Estimated by a model fitted to DFT

compound, functional, remark, work of separation [J/m²]
cubic TaN(100) grown on Cs(110), ML-predicted r2SCAN+rVV10, -, 0.43
Pt3Ge(211) grown on NbIr(101), ML-predicted r2SCAN+rVV10, -, 4.32
Ta2Si(101) grown on NiFe2O4(100) [spinel (110)], ML-predicted r2SCAN+rVV10, this method failed a lab check: work of separation, 2.9
AlTi4N3(0001) grown on BaMg2Sb2(0001), ML-predicted r2SCAN+rVV10, this method failed a lab check: work of separation, 2.16
Tm(0001) grown on Cr3Si(111), ML-predicted r2SCAN+rVV10, -, 3.86
YGe(001) grown on PrOBr(001), ML-predicted r2SCAN+rVV10, this method failed a lab check: work of separation, 0.41
SrSn(001) grown on TeO2(101), ML-predicted r2SCAN+rVV10, this method failed a lab check: work of separation, 1.36
PaIr3(111) grown on RuP2(010), ML-predicted r2SCAN+rVV10, this method failed a lab check: work of separation, 4.05
OsO2(110)/Os(0001) interface, ML-predicted r2SCAN+rVV10, "this method has passed no lab check, and failed one on pairs that react", 2.57
NbSe2(0001) grown on LiPb(10-11), ML-predicted r2SCAN+rVV10, -, 1.52
ZrMo2(111) grown on Ta2C(0001), ML-predicted r2SCAN+rVV10, -, 6.31
RbTbSe2(10-14) grown on RbNdSe2(10-14), ML-predicted r2SCAN+rVV10, -, 0.96
P63/mmc LiO(10-12) on Pnma GaO2H(100), ML-predicted r2SCAN+rVV10, -, 1.71
Ibam Ti6Ge5(010) on Fm-3m SrO(100), ML-predicted r2SCAN+rVV10, this method failed a lab check: work of separation, 1.11
SrAg5(10-10) grown on V2AlC(10-10), ML-predicted r2SCAN+rVV10, -, 1.48
Ag3Sn(100) grown on HoHg(110), ML-predicted r2SCAN+rVV10, -, 1.94
Al(100) grown on PdGa(100), ML-predicted r2SCAN+rVV10, -, 2.16
SnS(100) grown on cubic ZnS(111)B, ML-predicted r2SCAN+rVV10, -, 0.48
ZnGa2Se4(100) grown on ZnAl2O4(100), ML-predicted r2SCAN+rVV10, -, 1.19
NiGe(210)/Pt(111) interface, ML-predicted r2SCAN+rVV10, "this method has passed no lab check, and failed one on pairs that react", 3.38
NbB2(0001) grown on K(110), ML-predicted r2SCAN+rVV10, -, 1.45
I4/mmm Ca4Bi2O(001) on Pnma GeSe(100), ML-predicted r2SCAN+rVV10, -, 0.66
Fm-3m CaO(100) on P4/nmm WO3(001), ML-predicted r2SCAN+rVV10, -, 0.41
Ru2Si(100) grown on SiGe(110), ML-predicted r2SCAN+rVV10, this method failed a lab check: work of separation, 4.16
Bi2Te2Se(0001) grown on TlBiS2(0001), ML-predicted r2SCAN+rVV10, -, 0.26
P63/mmc PtSn(10-10) on Cmcm ScGe(010), ML-predicted r2SCAN+rVV10, -, 1.94
P-6m2 TaN(10-10) on Immm RbO(001), ML-predicted r2SCAN+rVV10, this method failed a lab check: work of separation, 0.55
TmAu(100) grown on Rb2TeCl6(100), ML-predicted r2SCAN+rVV10, this method failed a lab check: work of separation, 0.86
Ti2GaC(0001) grown on SrF2(111), ML-predicted r2SCAN+rVV10, this method failed a lab check: work of separation, 0.94
SrZrN2(10-14) grown on AgLaOS(102), ML-predicted r2SCAN+rVV10, -, 0.99
CrB(010) grown on Ba2ZrO4(001), ML-predicted r2SCAN+rVV10, this method failed a lab check: work of separation, 1.47
Pt2Si(112) grown on ZrGeTe4(010), ML-predicted r2SCAN+rVV10, this method failed a lab check: work of separation, 0.83